Surrogate-model predictions

crystal	functional	remark	work of separation [J/m²]
Fm-3m HfB12(111) on Fd-3m Ge(111)	ML-r2SCAN+rVV10	this method failed a lab check: work of separation	2.3
tetragonal TiAl(001)/orthorhombic Zr₃AlN(001) stack	ML-r2SCAN+rVV10	-	3.86
hexagonal Cd(101̄1)/cubic CsH(100) stack	ML-r2SCAN+rVV10	this method failed a lab check: work of separation	0.67
B2 PrHg(100)/orthorhombic BaB₂Se₆(001) stack	ML-r2SCAN+rVV10	this method failed a lab check: work of separation	2.71
B2 NdCd(100)/ζ-Fe2N-type W₂C(010) stack	ML-r2SCAN+rVV10	-	3.84
Fm-3m ZrC(100) on Pnma IrSi(101)	ML-r2SCAN+rVV10	-	2.91
Pm-3m Pd3Sn(111) on P63/mmc CuScO2(10-10)	ML-r2SCAN+rVV10	this method failed a lab check: work of separation	0.9
P4/mmm FePt(101) on Pm-3n W(111)	ML-r2SCAN+rVV10	-	4.75
cubic ZnGa₂O₄(100)/B1 LiF(100) stack	ML-r2SCAN+rVV10	-	0.48
orthorhombic Si₂CN₄(100)/cubic Na₂Se(111) stack	ML-r2SCAN+rVV10	-	0.63
cubic SrTl(111)/cubic SiGe(110) stack	ML-r2SCAN+rVV10	this method failed a lab check: work of separation	1.73
cubic ScNiBi(110)/monoclinic BaBiO₃(010) stack	ML-r2SCAN+rVV10	-	2.55
F-43m AlP(110) on I4/mmm Na4OI2(001)	ML-r2SCAN+rVV10	-	0.23
β-NaFeO2-type MgSiN₂(100)/La(111) interface	ML-r2SCAN+rVV10	this method failed its lab check	2.25
half-Heusler ZrCoBi(110)/orthorhombic SnS(100) stack	ML-r2SCAN+rVV10	-	1.09
Sr-terminated orthorhombic perovskite-type SrSnO₃(010)/K(110) interface	ML-r2SCAN+rVV10	this method failed a lab check: a work of adhesion's change between two substrates	0.54
P6/mmm LaCu2(10-11) on Pnma IrGe(001)	ML-r2SCAN+rVV10	-	2.95
P21/m TaSe3(001) on Pm-3m CuAu3(110)	ML-r2SCAN+rVV10	-	1.2
tetragonal TiSb₂(101)/tetragonal Bi₂O₂Te(112) stack	ML-r2SCAN+rVV10	this method failed a lab check: work of separation	0.93
body-centered cubic Ta(110)/tetragonal BiOCl(001) stack	ML-r2SCAN+rVV10	this method failed a lab check: work of separation	0.84
Pnma SrRuO3(100) on R-3m B6As(10-11)	ML-r2SCAN+rVV10	this method failed a lab check: work of separation	2.26
P21/m Ir4Si5(10-1) on P-62m Pd2Si(10-10)	ML-r2SCAN+rVV10	-	3.41
cubic LaRh₂(100)/hexagonal MoP(0001) stack	ML-r2SCAN+rVV10	-	3.95
Fm-3m Al(100) on R-3m HgIn(01-12)	ML-r2SCAN+rVV10	-	1.34